Learned estimates of DFT results for known or invented materials (not first-principles results).

Calculations on Li4GeV2BaO10 (P-4m2) with ML-r²SCAN+U yield a predicted band gap of 3.90 eV.

Calculations on Cs2GeP2 (Ibam, no. 72) with ML-r²SCAN and r²SCAN+rVV10 yield an electronic permittivity of 5.30.

With ML-r²SCAN+rVV10 with HSE06 band edges, we obtain for CoAl(110)/AlP(110) (remark: this method failed a lab check) an electron barrier of 0.42 eV.

Calculations on a F monovacancy (VF) in CaTlF5 (P212121, no. 19) (growth conditions giving the lowest defect formation energy) with ML-r²SCAN with HSE06 band edges (remark: further charges may be stable) yield a formation energy with Fermi level in mid gap of -0.02 eV.

With ML-DFT-r2SCAN, we obtain for amorphous SiO2/HfO2 with an oxide layer of 75% In and 25% B (remark: a learned potential made the glass; this method failed a lab check; the HfO2 is largely crystalline) a threshold shift of -0.133 V.

Calculations on the (20-1) surface of Lu3ONSe2 (C2/m, no. 12) (from the bulk band edges) with ML-DFT-r2SCAN yield an ionization potential of 5.43 eV.

With ML-r²SCAN+rVV10, we obtain for a neutral Se monovacancy (VSe) in K2MgGeSe4 (I-42m, no. 121) (at the Se-rich extreme) a defect formation energy of 2.20 eV.

With ML-r²SCAN, quasi-harmonic to first order, we obtain for V3Cr3GeSi (Ia-3, no. 206) a mean linear thermal expansion at 300 K by r2SCAN of 7.8 10⁻⁶/K.

With ML-r²SCAN+rVV10, we obtain for TlGaO2 (C2, no. 5) (at 300 kelvin) an isotopically pure lattice thermal conductivity of 1.26 W/(m K).

Calculations on the (10-12) surface of Cr2(TeO3)3 (P-3c1) (from the bulk band edges) with ML-DFT-HSE06 yield an ionization potential of 6.56 eV.

With ML-DFT-r2SCAN, we obtain for LaSn3 on a BAs(110) substrate an interface energy of 0.49 J/m².

Calculations on Ta2Co on a BAs(001) substrate with ML-DFT-r2SCAN yield an interface energy of 1.11 J/m².

Calculations on Pnma MoGe2(001) on C2/m GaTe(20-1) with ML-r²SCAN+rVV10 with HSE06 band edges (remark: this method failed a lab check) yield an electron barrier of 0.77 eV.

With ML-HSE06 + SOC, we obtain for the Ge/SiGe (Ge fraction 0.6875) interface, coherently strained to (110)-oriented GaAs (remark: this method failed a lab check) a hole barrier from the first layer into the second of 0.21 eV.

Calculations on NO2F (Cc, no. 9) (at 300 kelvin) with ML-DFT-r2SCAN yield an isotopically pure lattice thermal conductivity of 1.42 W/(m K).

With ML-DFT-r2SCAN, we obtain for Tb5BiTe5 (C2/m, no. 12) a resistivity at 300 K of 35.1 μΩ cm.

With ML-DFT-r2SCAN, we obtain for Pd2Ge on c-BN(001) an interface energy of 5.06 J/m².

With ML-DFT-HSE06, we obtain for SrCaGa2GeO7 (P-1, no. 2) an electronic permittivity of 3.00.

With ML-r²SCAN+rVV10, we obtain for a-As26P5Se69 (remark: a learned potential made the glass) a formation energy of 0.02 eV/atom.

With ML-r²SCAN+rVV10, we obtain for Sr2F2Bi (P4/mbm, no. 127) a shear modulus of 23.9 GPa.

With ML-r²SCAN+rVV10, we obtain for TaC(100) on Au(110) (remark: this method failed a lab check) a work of separation of 1.92 J/m².

Calculations on the In0.5Ga0.5As0.9375Sb0.0625/GaSb interface, coherently strained to (001)-oriented In0.375Al0.625As with ML-HSE06 + SOC (remark: this method failed a lab check) yield a hole barrier from the first layer into the second of -0.77 eV.

With ML-r²SCAN+rVV10, we obtain for SrO(100) on CuAlS2(101) (remark: this method failed a lab check) a work of separation of 0.72 J/m².

With ML-r²SCAN with HSE06 band edges, we obtain for TiC on a F-terminated diamond(110) substrate (remark: this method failed a lab check) an electron barrier of 1.81 eV.